Estimates, from a fitted model

Short answer: ML-estimated a lattice parameter of AgTm5S8 [I-43d, #220] is 10.20 Angstrom.

Short answer: ML-estimated a lattice parameter of Pt5TiLa3 [P63/mcm, #193] is 10.11 Angstrom.